Rough figures, taken from calculations and perturbed at random

Task: estimate the approximate HSE06 result for a complex of a Sn atom occupying a Hf site and Ta at a Hf site in monoclinic HfO2 in P21/c.
Answer: association energy for Sn_Hf(0) + Ta_Hf(+1) → Sn_Hf–Ta_Hf(+1) 0.04 eV